Compound; Space group; System; Theory; Remark; Result
La8Y9WB36; R-3m; -; ML-DFT (PBEsol); -; estimated bandgap energy 0.00 eV
La₃Pt₅Cu₂ (311) surface; P4/mbm; -; ML-DFT (r2SCAN); -; surface energy γ 1.18 J m⁻²
LaDy₆Mg₂Pd₆; I-43m; -; ML-DFT (r2SCAN); -; shear modulus G 21.7 GPa
amorphous Ta₀.₇₂Ge₀.₁₁Hf₀.₁Si₀.₀₇O₂.₃₆; -; -; ML-r²SCAN with HSE06's shift; "a learned potential made the glass; this method failed a lab check"; estimated Tauc-plot optical bandgap 4.81 eV
SrZr(PO₄)₂; P-1; at 300 kelvin; ML-DFT (r2SCAN); -; lattice contribution to thermal conductivity in the isotopically pure limit 1.95 W/m-K
SrMg₄Ta₄In₉Ir₅; Pmmn; -; ML-DFT (r2SCAN); -; shear modulus G 51 GPa
MgAs₂; C2; V_Mg center; ML-r²SCAN with HSE06 band edges; further charges may be stable; (-1/0) CTL above the VBM 0.48 eV
ZrPb₂ (10-11) surface; P6/mmm; -; ML-DFT (r2SCAN); -; meta-GGA (r2SCAN) adsorption energy for *F -1.81 eV
amorphous In₀.₉₃As₀.₀₄Ca₀.₀₃; -; -; ML-r²SCAN+rVV10; a learned potential made the glass; per-atom formation energy -0.05 eV per atom
amorphous As6Te77Sb17; -; -; ML-r²SCAN+rVV10; a learned potential made the glass; E 20.4 GPa
C₃H₃F₃LiNO₃S; P2₁/c; -; ML-r²SCAN+rVV10; -; effective hole mass 18.2 mₑ
shandite Rh₃Tl₂S₂; -; -; ML-DFT (r2SCAN); -; ħω_p 2.91 eV
Re(10-10)/WSi₂N₄ monolayer junction; -; -; ML-r²SCAN+rVV10; -; work per unit area to rigidly separate the interface 0.52 J m⁻²
amorphous S₀.₃₆Zr₀.₃₅Se₀.₂₉; -; -; ML-DFT (r2SCAN); a learned potential made the glass; static relative permittivity 21.4
Ta₇Ti₇InBi₁₇; Cmm2; -; ML-r²SCAN+rVV10; -; estimated bandgap energy 0.00 eV
PbTiO₃/Sr₀.₅Pb₀.₅SnO₃, strained to SrTiO₃ (001); -; -; an ML model of a dielectric-dependent hybrid + SOC; this method failed a lab check; ΔEv (PbTiO₃ relative to Sr₀.₅Pb₀.₅SnO₃) 0.53 eV
CuSe₂–Si(100) interface; -; -; ML-DFT (r2SCAN); -; interface energy per unit area 0.02 J m⁻²
CaLa₂O₄; Fd-3m; V_O[0] center, oxygen-rich environment; ML-DFT (r2SCAN); -; E_f 6.80 eV
amorphous Ta71As29 oxynitride with 14% N; -; -; ML-DFT (r2SCAN); a learned potential made the glass; ΔE_form -2.37 eV per atom
LiZr₃GeO₈; C2/c; -; ML-r²SCAN, quasi-harmonic to first order; -; mean linear thermal expansion coefficient at 300 K from r2SCAN 7.7 ppm/°C
amorphous Ni54Si19Ca18W9; -; -; ML-DFT (r2SCAN); a learned potential made the glass; per-atom formation energy -0.20 eV per atom
Si₀.₀₃₁₂₅Ge₀.₉₆₈₇₅/Si₀.₆₅₆₂₅Ge₀.₃₄₃₇₅, strained to In₀.₁₈₇₅Al₀.₀₆₂₅Ga₀.₇₅As (001); -; -; ML-HSE06 + SOC; this method failed a lab check; ΔEc (Si₀.₆₅₆₂₅Ge₀.₃₄₃₇₅ relative to Si₀.₀₃₁₂₅Ge₀.₉₆₈₇₅) -0.39 eV
RuB2 on N-terminated diamond(111); -; -; ML-r²SCAN with HSE06 band edges; this method failed a lab check; n-type SBH 1.31 eV
In₀.₁₂₅Al₀.₅₆₂₅Ga₀.₃₁₂₅N/In₀.₁₈₇₅Al₀.₈₁₂₅N, strained to GaN (0001); -; -; ML-HSE06 + SOC; this method failed a lab check; ΔEc (In₀.₁₈₇₅Al₀.₈₁₂₅N relative to In₀.₁₂₅Al₀.₅₆₂₅Ga₀.₃₁₂₅N) 0.07 eV